According to ML-r²SCAN, the (001) face of FeGa2Se4 (space group C2/m) has an ionisation energy of 4.52 eV.

According to ML-r²SCAN, the (110) surface of CaPr2S4 (space group I-42d) (remark: 4f levels left out) has an ionisation energy of 5.60 eV.

According to ML-r²SCAN, the (001) face of SnIn16Se7S16 (space group C2) has an ionisation energy of 5.59 eV.

According to ML-r²SCAN+D4, the (01-15) surface of LiGdS2 (space group R-3m) has an ionisation energy of 5.46 eV.

According to ML-r²SCAN+U, the (010) face of K3Cu2O5 (space group Cmmm) has an ionisation energy of 4.07 eV.

At the ML-r²SCAN level, the (010) face of OsSnSe (space group Pca2_1) shows an ionisation energy of 4.88 eV.

According to ML-r²SCAN, the (021) face of CeTi7O16 (space group Cm) has an ionisation energy of 7.41 eV.

According to ML-r²SCAN, the (010) face of ZnInGeN3 (space group Cc) has an ionisation energy of 5.54 eV.